# Machine-learning estimates for possibly hypothetical materials

ML-r2SCAN+rVV10 with HSE06 band edges run on monoclinic MgV₂O₆(001) on top of orthorhombic Zn₂SnO₄(101) [spinel (111)] finished: valence offset (film less substrate) = -1.17 eV
ML-r2SCAN+rVV10 run on H-Ge-Nb-N glass (22 at.% Ge, 13 at.% Nb and 12 at.% N, balance H, ρ = 2.481 g/cm³) (remark: a learned potential made the glass) finished: Young's modulus = 141 GPa
ML-HSE06 run on CdV₂O₆ [#2] finished: electronic permittivity = 4.73
ML-HSE06 run on AsSI [#14] finished: estimated band gap = 2.37 eV
ML-r2SCAN+rVV10 with HSE06 band edges run on MgAlSbSe [R3m], Sb on Se's site (remark: further charges may be stable) finished: transition level above valence band (0/-1) = 0.24 eV
ML-r²SCAN run on (Si₀.₅₆Ti₀.₄₄)O₂ glass (remark: a learned potential made the glass) finished: estimated gap with tail states = 3.27 eV
ML-r2SCAN+rVV10 run on Zn₅TeS₄ [#160] finished: shear modulus = 32.8 GPa
ML-HSE06 with spin-orbit coupling where it matters, over all directions run on CrIn₂SbTe₆ [#3] finished: electron effective mass = 0.75 m_e
ML-r²SCAN run on a-SiO₂/(Ti,Ag)Ox/a-HfO₂ (Ti:Ag = 75:25 in the interlayer) (remark: a learned potential made the glass; this method failed a lab check; the HfO2 is largely crystalline) finished: threshold shift = -0.377 V
ML-r²SCAN run on GaSnGe₂ [#122] finished: formation energy = 0.10 eV/atom
ML-r²SCAN run on Bi₂Rh₂O₂SeS [#99], (Bi_Rh + Rh_Bi) defect complex, charge: 0 finished: energy to exchange two nearby atoms = 2.82 eV
ML-r2SCAN+rVV10 run on Cd₇Ga₈SnP₈S₈(100) slab [#1] finished: ionization potential = 5.32 eV
ML-HSE06 run on CeInF₆ [#12] finished: estimated band gap = 3.73 eV
ML-HSE06 with spin–orbit coupling run on In₀.₁₈₇₅Al₀.₇₅Ga₀.₀₆₂₅As/AlPSb (Sb fraction 0.4375) heterostructure (substrate: MgS₀.₉₃₇₅Se₀.₀₆₂₅(110)) (remark: this method failed a lab check) finished: hole barrier from the first layer into the second = -0.30 eV
ML-r²SCAN run on Hf₂ZrO₆ [#15] finished: electronic permittivity = 4.61
ML-HSE06 with spin–orbit coupling run on InAs0.9375Sb0.0625/AlSb on GaP0.3125Sb0.6875(001) (remark: this method failed a lab check) finished: electron barrier from the first layer into the second = 1.07 eV
an ML model of a dielectric-dependent hybrid with spin–orbit coupling run on NaSbO₃/SrHf₀.₂₅Sn₀.₇₅O₃ heterostructure (substrate: SrTiO₃(001)) (remark: this method failed a lab check) finished: hole barrier from the first layer into the second = -0.21 eV
ML-r²SCAN run on Ca₂Rh₅B₄ [#69], (B_Rh + Rh_B) defect complex, charge: 0 finished: energy to exchange two nearby atoms = 2.42 eV
ML-r²SCAN run on Cu₂P₂O₇(111̄) slab [#12], from the bulk band edges finished: ionization potential = 7.79 eV
ML-r²SCAN run on Au(Sb) alloy at 850 K finished: free energy of segregation to grain boundaries = -0.33 eV
ML-HSE06 run on P-Te glass (29 at.% Te, balance P) (remark: a learned potential made the glass) finished: estimated gap without tail states = 1.46 eV
ML-r²SCAN run on La₃GeS₂(010) slab [#71] finished: work function = 2.56 eV
ML-r²SCAN run on TiSn₄O₁₀ [#2] finished: hole mass = 1.79 m_e
ML-r²SCAN run on GdNdO4 [C2/c], (010) surface, from the bulk band edges (remark: 4f levels left out) finished: ionization potential = 5.39 eV